Approximate values: calculated results with some random noise added.

According to approximate hybrid DFT (HSE06), the E_m (3D) for Mg migration by the interstitial mechanism in Y3Al5O12 (Ia-3d, garnet, charge +2) equals 0.86 eV.
The impurity segregation energy (interface minus bulk Si0.75Ge0.25) for interstitial chlorine at the interface of silicon grown on (001)-oriented Si0.75Ge0.25 (incorporated dose: 0.83x10^14 at/cm2) (remark: the alloy is an ordered stand-in), according to approximate DFT (r2SCAN), is -0.02 eV.
For reference, the approximate PBE0 E(3+/2+) - E_VBM for N on O's site next to N on O's site in monoclinic HfO2 (P21/c) is 3.1 eV.
This section concerns Al on B's site in h-BN (P63/mmc), whose metastable E(0/−) - E_VBM in approximate hybrid DFT (HSE06) is 5.02 eV.
Using approximate r2SCAN+rVV10 with HSE06 band edges, we find that the VBO (film relative to the substrate) for trigonal Si3N4(10-10) covered by tetragonal Sr2TiO4(001) is -0.2 eV.
